README: all listed values are machine-learned estimates of what the stated method would give and should not be cited as calculations or measurements. Some random noise has been added.

Within the ML-estimated r2SCAN+rVV10 approximation, the relaxed work of adhesion for the RuAl(110)/Mo2C(111) (ζ-Fe2N structure) interface after the addition of O at 3/4 monolayer coverage (remark: this method has passed no lab check, and failed one on pairs that react) takes the value 2.3 J m-2.
In the case of a defect pair of a palladium interstitial defect and a molybdenum atom occupying a lanthanum lattice site in A-La2O3, the binding energy (neutral pair from neutral constituents, isolated defects minus complex) from ML-estimated hybrid DFT (HSE06) is 1.7 eV.
In the ML-estimated hybrid DFT (HSE06) description of a pair made of a sodium interstitial and barium at the boron position in hexagonal boron nitride, the binding energy for neutral defects (positive = bound) is 5.3 eV.
This section concerns SrHfO3(001) (orthorhombic perovskite structure) coated with Rh(111), with 5.3e14 N atoms per square centimetre at the boundary (remark: not checked against measurements), whose impurity-modified work of separation in ML-estimated DFT (r2SCAN) is about 0.94 J m-2.
The predicted relaxed work of separation for Au(111) deposited over 9.8 F atoms per square nanometre on Re-terminated ReB2(0001) (rhenium diboride structure) (remark: this method has passed no lab check, and failed one on pairs that react), using ML-estimated r2SCAN+rVV10, is 0.5 J m-2.
The ML-estimated hybrid DFT (HSE06) number for the complex binding energy (neutral defects, > 0 is attractive) of the Pd_i-Ru_i complex in diamond cubic silicon is 1.1 eV.
Applied to a defect pair of a H-for-C substitution and a Re-for-Si substitution in 3C-SiC, ML-estimated hybrid DFT (HSE06) gives the binding energy (neutral defects, energy released on pairing) as 1.82 eV.
The ML-estimated DFT (r2SCAN) data give the dopant segregation energy for the N interstitial at the plane of contact between Nb and Ge(100) (remark: an idealized interface) as about -4.73 eV.
Going by ML-estimated DFT (r2SCAN), the dopant segregation energy (best interface site relative to the semiconductor interior, negative if the interface is preferred) for S substituting for Si sitting between the RuO2 film and the Si(110) surface (remark: an idealized interface) should be -2.53 eV.
With exchange and correlation described by ML-estimated hybrid DFT (HSE06), the E_bind (isolated defects minus complex) for neutral pair from neutral constituents for a lanthanum dopant on a gallium site next to a tin dopant on a gallium site in GaAs is 0.5 eV.
The ML-estimated DFT (r2SCAN) data give the relaxed work of separation for Cu(111) bonded to HfO2(111) (baddeleyite structure) with B at 12.3 atoms per nm² in between (remark: not checked against measurements) as 0.9 J m-2.
For an interstitial Zn atom at an interface site in the Pt2Si/SiGe(100) stack (remark: an idealized interface), we find the ML-estimated DFT (r2SCAN) solute segregation energy (energy with the dopant at its preferred interface site less that with it in the semiconductor) to be -1.63 eV.
For an interstitial C atom bound to a dopant-vacancy complex of composition N3V in Ge, ML-estimated hybrid DFT (HSE06) gives the sequential binding energy (energy with which the preformed neutral cluster holds one further neutral interstitial) as about 3.40 eV.
